Surrogate-model predictions

We ran ML-r2SCAN+rVV10 on Pnma Ru2Si(001) on Im-3m V(100) and found that its work of separation is 4.99 J/m^2.